Machine-learning estimates, not calculations

According to estimated HSE06 hybrid DFT, interstitial Br (Br_i) diffusion in Al2O3 [R-3c] (corundum, q=+3) has a migration barrier of 2.7 eV.
According to estimated HSE06 hybrid DFT, the Si_Zr-Al_Zr associate in monoclinic ZrO2 has a binding energy (energy released on pairing) for Al_Zr^{0} + Si_Zr^{0} → (Al_Zr-Si_Zr)^{0} of 0.79 eV.
According to estimated r2SCAN meta-GGA, interstitial As (As_i) diffusion in WS2 [P6_3/mmc] (bulk 2H, q=+3) has a migration barrier of 1.27 eV.
At the ML-estimated HSE06 hybrid DFT level, the F_i-Na_B associate in h-BN (remark: shallow levels aren't counted) shows a charge-state transition level (2-/3-) referenced to the VBM of 3.73 eV.
At the ML-estimated HSE06 hybrid DFT level, C on N's site next to K on Al's site in wurtzite AlN [P63mc] shows a binding energy (energy released on pairing) for C_N^{-} + K_Al^{2-} → (C_N-K_Al)^{3-} of -1.5 eV.
At the ML-HSE06 hybrid DFT level, the Cr_i-Br_O associate in c-In2O3 shows a binding energy (energy released on pairing) for Br_O^{+} + Cr_i^{2+} → (Br_O-Cr_i)^{3+} of -0.68 eV.
At the ML-predicted HSE06 hybrid DFT level, the F_i-Y_Hf associate in ordered Hf0.5Zr0.5O2 [Pc] (ordered alloy) shows a binding energy (energy released on pairing) for neutral defects of 1 eV.
According to estimated HSE06 hybrid DFT, Fe on Hf's site next to In on Hf's site in monoclinic HfO2 [P21/c] has a binding energy (energy released on pairing) for Fe_Hf^{-} + In_Hf^{-} → (Fe_Hf-In_Hf)^{2-} of -0.15 eV.